Surrogate-model predictions

Pm-3m RuAl(111) on P63/mmc PtSn(10-10) was studied in surrogate r2SCAN+rVV10, where its ideal work of separation equals 3.19 J/m^2. Within surrogate r2SCAN+rVV10, a Fm-3m Rb<sub>2</sub>PbCl<sub>6</sub>(110)/R-3m SrZrN<sub>2</sub>(10-14) stack is found to have an ideal work of separation of 1.07 J/m^2.